Machine-learning estimates, not calculations

formula & method & remark & W_sep [J m-2] \\
\hline
cubic RbBr(100) on top of tetragonal TlInTe2(110) & ML-r²SCAN+rVV10 & - & 0.2 \\
β′-TaRu(101) on top of cubic Ir(111) & ML-r²SCAN+rVV10 & - & 6.2 \\
hexagonal Zr5Al3C(0001) on top of hexagonal Sr(0001) & ML-r²SCAN+rVV10 & - & 1.7 \\
CuPd(110) on CeO2(110) (fluorite structure) & ML-r²SCAN+rVV10 & this method failed a lab check: a work of adhesion's change between two substrates & 1.5 \\
bcc Cs(110) on top of tetragonal CuMnAs(001) & ML-r²SCAN+rVV10 & - & 0.9 \\
Im-3m K(100) on Fm-3m Co(111) & ML-r²SCAN+rVV10 & - & 0.9 \\
Fd-3m HfW2(111) on Pm-3m HoMg(100) & ML-r²SCAN+rVV10 & - & 3.7 \\
P6/mmm SrAg5(10-10) on Pbcn AlTaO4(001) & ML-r²SCAN+rVV10 & this method failed a lab check: work of separation & 1.4 \\